A fitted model's guesses for materials that may not exist (not calculations)

According to ML-r²SCAN+rVV10, C7H14O6P2 (space group C2/c) has a m_h* of 11.9 m₀. At the ML model of the study of a defect (r²SCAN, against HSE06's band edges) level, H at an interstitial site (H(i)) in orthorhombic ordered Sn0.75Ge0.25S2 (space group Immm, No. 71) (remark: further charges may be stable) shows an E_f(defect) at E_F = (E_V + E_C)/2 for the most favorable chemical potentials of 0.31 eV. At the ML-r2SCAN level, cubic Ta2Cu6Al5 (space group Pm-3, No. 200) shows a shear modulus of 88 GPa. According to ML-r2SCAN, Ni with V in solid solution (650 K) has a ΔG_seg at grain boundaries of -0.19 eV. According to ML-r2SCAN, glassy Si–Ca–O–N (26.4 at.% Si, 18.4 at.% Ca, 23.2 at.% O and 32 at.% N) (remark: a learned potential made the glass) has a DC dielectric constant of 11.0. At the ML-r2SCAN level, amorphous Mg58Se21Al12Ta9 oxide (remark: a learned potential made the glass) shows a formation energy per atom (ΔE_f) of -2.68 eV/atom. According to ML-r²SCAN+rVV10 with HSE06 band edges, cubic KF(100)/tetragonal Cu2WS4(001) has a ΔE_v (KF relative to Cu2WS4) of -1.63 eV. According to ML-r²SCAN+rVV10, the (0 0 1) surface of triclinic C14H17NO (space group P-1, No. 2) has a surface energy of 0.10 J/m^2. According to ML-r²SCAN+U, CsScPF6 (space group Imma) has a m_h* of 5.5 m₀. According to ML-r2SCAN, trigonal Hf4Ga2CN (space group P-3m1, No. 164) has an estimated band gap of 0.00 eV. According to ML-r²SCAN+rVV10 with HSE06 band edges, Li on Zn's site in HgZn3Te4 (space group Pmn21) (remark: further charges may be stable) has an E(0/-1) - E_VBM of 0.04 eV. According to ML-HSE06, a Cl atom occupying an O lattice site (Cl(O)) in tetragonal NbO2 (niobium dioxide) (space group I4_1/a, No. 88) (remark: further charges may be stable) has an E(+1/0) - E_VBM of 1.15 eV. At the ML-r²SCAN+rVV10 level, monoclinic K2ZrBr4Cl2 (space group C2/m, No. 12) shows a m_h* of 1.48 m₀. At the ML-r²SCAN+rVV10 level, orthorhombic BaI2(001) deposited on cubic K2PtCl6(110) (remark: this method failed a lab check) shows an ideal work of separation (W_sep) of 0.24 J/m^2. At the ML-r²SCAN with HSE06 band edges level, a La atom occupying a Ba lattice site (La(Ba)) in rhombohedral ordered Ba1.5Sr0.5BeWO6 (space group R3m, No. 160) (in the growth regime where the defect forms most readily) (remark: further charges may be stable) shows a defect formation energy at mid-gap of -1.21 eV. At the ML-r2SCAN level, tetragonal Bi8Sb4O15 (space group I4/mmm, No. 139) shows an estimated band gap of 0.00 eV. According to ML-r2SCAN, the (1 0 0) surface of tetragonal KGaTe2 (space group I-42d, No. 122) has a surface energy of 0.26 J/m^2. According to ML-r²SCAN+rVV10, a neutral Te monovacancy (V(Te)) in monoclinic Rb2YScTe4 (space group P2/m, No. 10) (tellurium-rich environment) has a formation energy E_f of 4.10 eV. At the ML-r²SCAN+U level, monoclinic Rb3Cu2PdF9 (space group C2, No. 5) shows an estimated band gap of 1.50 eV. According to ML-r²SCAN+rVV10, Ti(10-11)/1L-MoSSe (Se side down) has an ideal work of separation (unrelaxed) of 2.58 J/m^2. According to ML-r2SCAN, hexagonal Hf3Mo2Sn3 (space group P6_3/mcm, No. 193) has a shear modulus of 54 GPa. At the ML-r2SCAN level, monoclinic Ca2Rh2In3O (space group Cm, No. 8) shows a bulk modulus of 77 GPa. At the ML-HSE06 level, an O monovacancy (V(O)) in rhombohedral Zn2Fe2OTe3 (space group R3, No. 146) (remark: further charges may be stable) shows an E(+1/0) - E_VBM of 0.34 eV. At the ML-r²SCAN+rVV10 level, orthorhombic PbGaO3 (space group Immm, No. 71) shows a shear modulus of 62 GPa.